Estimated by a model fitted to DFT

When a film of Fm-3m MgS(100) on Amm2 BaTiO3(100) is calculated with ML-estimated r²SCAN+rVV10, the work per unit area to separate the interface into two free surfaces is 0.64 J m⁻².

We ran ML-estimated r²SCAN+rVV10 on a film of P6/mmm LaGa2(0001) on Pm-3m YPt3(111) and found that its work per unit area to separate the interface into two free surfaces is 2.85 J m⁻².

We ran ML-estimated r²SCAN+rVV10 on a film of Pnma PbBr2(001) on Fm-3m ThO2(111) and found that its work per unit area to separate the interface into two free surfaces is 0.36 J m⁻².

When a film of Pnma Sb2Se3(101) on I-42d AgInS2(110) is calculated with ML-estimated r²SCAN+rVV10, the work per unit area to separate the interface into two free surfaces is 0.34 J m⁻².

We ran ML-estimated r²SCAN+rVV10 on a film of Fd-3m ZrMo2(111) on P6_3/mmc Ti2AlN(0001) and found that its work per unit area to separate the interface into two free surfaces is 5.14 J m⁻².

We ran ML-estimated r²SCAN+rVV10 on a film of P4_2/mnm TaO2(100) on Pnma ScAlO3(110) (remark: this method failed a lab check: work of separation) and found that its work per unit area to separate the interface into two free surfaces is 1.77 J m⁻².

When Pm-3n V3Ge(100) on Pm-3m SrTl(111) is calculated with ML-estimated r²SCAN+rVV10, the work per unit area to separate the interface into two free surfaces is 2.02 J m⁻².

We ran ML-estimated r²SCAN+rVV10 on Cmc21 SrBi2Ta2O9(100) on Fm-3m MgSe(100) and found that its work per unit area to separate the interface into two free surfaces is 1.33 J m⁻².

When P63/mmc Tl(10-11) on R-3 CaSnO3(10-14) is calculated with ML-estimated r²SCAN+rVV10 (remark: this method failed a lab check: work of separation), the work per unit area to separate the interface into two free surfaces is 0.61 J m⁻².

When a film of I-42d CuAlTe2(001) on Fm-3m PbS(110) is calculated with ML-estimated r²SCAN+rVV10, the work per unit area to separate the interface into two free surfaces is 0.46 J m⁻².

We ran ML-estimated r²SCAN+rVV10 on a film of Cmcm CaAg(001) on P4_2/mnm MoO2(100) and found that its work per unit area to separate the interface into two free surfaces is 1.84 J m⁻².

We ran ML-estimated r²SCAN+rVV10 on the Co(0001)/Co-terminated CoSi(111) interface (remark: this method has passed no lab check, and failed one on pairs that react) and found that its reversible work per unit area to separate the interface into two free surfaces is 3.75 J m⁻².

We ran ML-estimated r²SCAN+rVV10 on I4/mmm NbPd3(112) on Fd-3m LaPt2(111) and found that its work per unit area to separate the interface into two free surfaces is 3.38 J m⁻².

When the TiAl(101)/MgF2(101) interface is calculated with ML-estimated r²SCAN+rVV10 (remark: this method failed a lab check: a work of adhesion's change between two substrates), the reversible work per unit area to separate the interface into two free surfaces is 0.64 J m⁻².

When a film of Cmcm ZrSi2(021) on P6_3/mmc C(0001) is calculated with ML-estimated r²SCAN+rVV10, the work per unit area to separate the interface into two free surfaces is 0.35 J m⁻².

When a film of I4_1/a CaMoO4(001) on C222_1 Y3TaO7(010) is calculated with ML-estimated r²SCAN+rVV10, the work per unit area to separate the interface into two free surfaces is 1.09 J m⁻².